Surrogate-model predictions

With ML-estimated DFT-HSE06, we obtain for migration of the Ag_{Al}–V_{Al} pair in θ-aluminum oxide (5- charge state) a migration barrier of 2.27 eV.

With surrogate DFT-r2SCAN, we obtain for Sb hopping between interstitial positions in β-silicon nitride (1- charge state) a migration barrier of 0.33 eV.

With ML-estimated DFT-HSE06, we obtain for a nearest-neighbor Al_{Ge}–O_{Ge} pair in germanium a binding energy (positive if they attract) (Al_Ge(-1) + O_Ge(+1) → Al_Ge–O_Ge(0)) of 1.42 eV.

With ML-predicted DFT-HSE06, we obtain for a nearest-neighbor Mn_{Hf}–O_{Hf} pair in ordered Hf0.5Zr0.5O2 [Pc] (ordered alloy) (remark: shallow levels aren't counted) a transition level above valence band (+4/+3) of 0.37 eV.

With ML-DFT-HSE06, we obtain for a nearest-neighbor Cl_{N}–F_{N} pair in gallium(III) nitride a binding energy (positive if they attract) (Cl_N(0) + F_N(0) → Cl_N–F_N(0)) of 0.82 eV.

With surrogate DFT-r2SCAN, we obtain for Mg migration by the vacancy mechanism in SiC [P63mc] (4H, on Si's site, paired with a vacancy of Si, charge -4) a migration barrier of 3.55 eV.

Calculations on a nearest-neighbor Te_{O}–Ni_{i} pair in anatase titania with ML-predicted DFT-HSE06 yield a binding energy (positive if they attract) (Te_O(+4) + Ni_i(+2) → Te_O–Ni_i(+6)) of -0.56 eV.

Calculations on a nearest-neighbor Al_{Zr}–Co_{i} pair in m-zirconium dioxide with ML-estimated DFT-HSE06 (remark: shallow levels aren't counted) yield a transition level above valence band (0/-1) of 4.14 eV.

Calculations on a nearest-neighbor O_{Si}–C_{i} pair in silicon with ML-DFT-HSE06 yield a binding energy (positive if they attract) (Fermi level at the conduction band's bottom) of 2.92 eV.

Calculations on interstitial Co next to interstitial Cu in cubic BAs [F-43m] with estimated DFT-HSE06 (remark: shallow levels aren't counted) yield a transition level above valence band (+2/+1) of 0.97 eV.

Calculations on a nearest-neighbor Na_{B}–Cl_{i} pair in h-boron nitride [P63/mmc] with estimated DFT-HSE06 (remark: shallow levels aren't counted) yield a transition level below conduction band (+1/0) of 4.56 eV.

Calculations on a nearest-neighbor Ga_{La}–O_{i} pair in A-lanthana with estimated DFT-HSE06 yield a binding energy (positive if they attract) (between neutral defects) of 0.07 eV.

With ML-predicted DFT-HSE06, we obtain for a nearest-neighbor O_{S}–Cl_{i} pair in 2H-molybdenum disulphide [P63/mmc] a binding energy (positive if they attract) (O_S(0) + Cl_i(+1) → O_S–Cl_i(+1)) of 0.62 eV.

With surrogate DFT-HSE06, we obtain for a nearest-neighbor Fe_{In}–Sc_{Ga} pair in CuAu-I ordered In0.5Ga0.5As [P-4m2] (ordered alloy) a binding energy (positive if they attract) (Fe_In(0) + Sc_Ga(0) → Fe_In–Sc_Ga(0)) of 0.08 eV.

With ML-DFT-r2SCAN, we obtain for Sc hopping between interstitial positions in rhombohedral LAO (1+ charge state) a migration barrier of 1.36 eV.

With surrogate DFT-r2SCAN, we obtain for migration of the Cu_{Zn}–V_{Zn} pair in zinc(II) selenide (3- charge state) a migration barrier of 1.4 eV.

Calculations on a nearest-neighbor Mn_{Zn}–H_{i} pair in sphalerite (zinc sulphide) with ML-predicted DFT-HSE06 yield a binding energy (positive if they attract) (Mn_Zn(-1) + H_i(+1) → Mn_Zn–H_i(0)) of 1.26 eV.

With ML-predicted DFT-HSE06, we obtain for a nearest-neighbor Ge_{In}–Mg_{In} pair in indium(III) phosphide a binding energy (positive if they attract) (between neutral defects) of 1.64 eV.

With surrogate DFT-r2SCAN, we obtain for Se migration by the interstitial mechanism in ZnO [P63mc] (wurtzite, charge +2) a migration barrier of 0.84 eV.

With ML-estimated DFT-HSE06, we obtain for a nearest-neighbor S_{O}–Y_{Hf} pair in monoclinic hafnia (remark: shallow levels aren't counted) a transition level above valence band (+3/+1) of 1.7 eV.

Calculations on As on Ga's site next to Ge on Ga's site in beta-Ga2O3 [C2/m] with ML-DFT-HSE06 yield a binding energy (positive if they attract) (Fermi level at the conduction band's bottom) of 0.04 eV.

With ML-DFT-HSE06, we obtain for a nearest-neighbor F_{Te}–N_{i} pair in cadmium telluride a binding energy (positive if they attract) (between neutral defects) of 2.14 eV.

Calculations on a nearest-neighbor Be_{Ga}–V_{P} pair in gallium(III) phosphide with surrogate DFT-HSE06 yield a binding energy (positive if they attract) (Be_Ga(-1) + v_P(0) → Be_Ga–v_P(-1)) of 0.47 eV.

With ML-DFT-HSE06, we obtain for a nearest-neighbor Li_{Si}–Cu_{i} pair in α-quartz silicon dioxide [P3221] a binding energy (positive if they attract) (Li_Si(-2) + Cu_i(+1) → Li_Si–Cu_i(-1)) of 3.93 eV.

With ML-DFT-HSE06, we obtain for interstitial Cu next to interstitial Fe in C [Fd-3m] a binding energy (positive if they attract) (Cu_i(+1) + Fe_i(+1) → Cu_i–Fe_i(+2)) of -0.39 eV.

With estimated DFT-HSE06, we obtain for a nearest-neighbor B_{Al}–Cd_{Al} pair in aluminum nitride a binding energy (positive if they attract) (B_Al(0) + Cd_Al(-1) → B_Al–Cd_Al(-1)) of 0.26 eV.

Calculations on vacancy-mediated vanadium diffusion on the C sublattice in rock-salt titanium monocarbide with ML-estimated DFT-r2SCAN yield a migration barrier of 4.59 eV.

With estimated DFT-HSE06, we obtain for a nearest-neighbor Fe_{In}–Hf_{In} pair in c-indium(III) oxide a binding energy (positive if they attract) (Fermi level at the host's own trapped hole's level) of -0.19 eV.

With ML-predicted DFT-HSE06, we obtain for Fe hopping between interstitial positions in garnet Y3Al5O12 (2+ charge state) a migration barrier of 0.72 eV.

With surrogate DFT-HSE06, we obtain for a nearest-neighbor C_{i}–Li_{i} pair in gallium(III) arsenide (remark: shallow levels aren't counted) a transition level above valence band (0/-1) of 1.31 eV.